Estimates for ideal, clean interfaces

Q: What does ML-estimated r2SCAN+rVV10 give for rhombohedral TlBiTe$_{2}$(10$\bar{1}$4) on a fluorite CaF$_{2}$(110) substrate?
A: The separation work is 0.34 J m⁻².

Q: What does ML-estimated r2SCAN+rVV10 give for P6/mmm VB2(10-12) on Pm-3n V3Si(100)?
A: The separation work is 4.5 J m⁻².

Task: estimate the ML-estimated r2SCAN+rVV10 result for monoclinic InTaO$_{4}$(11$\bar{1}$) on a cubic MgTe$_{2}$(100) substrate.
Answer: separation work 0.78 J m⁻²

Q: What does ML-estimated r2SCAN+rVV10 give for Pm-3m TiIr3(110) on Pm-3m RuAl(100)?
A: The separation work is 5.05 J m⁻².

Task: estimate the ML-estimated r2SCAN+rVV10 result for ferroelectric orthorhombic HfO$_{2}$(100) on an orthorhombic SrCaSn(100) substrate.
Answer: separation work 1.05 J m⁻²

Q: What does ML-estimated r2SCAN+rVV10 give for body-centered tetragonal In(110) on a hexagonal Nb$_{3}$S$_{4}$(10$\bar{1}$0) substrate?
A: The separation work is 1.47 J m⁻².

Q: What does ML-estimated r2SCAN+rVV10 give for P2/c GdTaO4(11-1) on Pnnm RuSb2(101)?
A: The separation work is 0.59 J m⁻².

Task: estimate the ML-estimated r2SCAN+rVV10 result for P42/mnm RuO2(110) on Pnma NiSi(011).
Answer: separation work 2.51 J m⁻²

Q: What does ML-estimated r2SCAN+rVV10 give for cubic TiIr$_{3}$(100) on a cubic RbI(100) substrate (remark: this method failed a lab check: work of separation)?
A: The separation work is 0.72 J m⁻².

Task: estimate the ML-estimated r2SCAN+rVV10 result for orthorhombic Pt$_{3}$Ge$_{2}$(100) on a FeB-type ZrGe(001) substrate.
Answer: separation work 3 J m⁻²

Task: estimate the ML-estimated r2SCAN+rVV10 result for orthorhombic GeS(100) on a rock-salt LiI(111) substrate.
Answer: separation work 0.36 J m⁻²

Task: estimate the ML-estimated r2SCAN+rVV10 result for Fm-3m CeO2(110) on R-3m Bi2GeTe4(0001).
Answer: separation work 0.37 J m⁻²

Q: What does ML-estimated r2SCAN+rVV10 give for monoclinic Ni$_{3}$Sn$_{4}$(100) on a trigonal Nd$_{2}$O$_{2}$Se(0001) substrate (remark: this method failed a lab check: work of separation)?
A: The separation work is 1.36 J m⁻².

Q: What does ML-estimated r2SCAN+rVV10 give for tetragonal Zr$_{3}$Te(100) on a bcc W(110) substrate?
A: The separation work is 3.47 J m⁻².

Q: What does ML-estimated r2SCAN+rVV10 give for β-W(100) on a tetragonal Nb$_{4}$O$_{5}$(100) substrate?
A: The separation work is 4.75 J m⁻².

Q: What does ML-estimated r2SCAN+rVV10 give for Pn-3m SiC2N4(110) on Pnma Ca3AsN(100)?
A: The separation work is 0.67 J m⁻².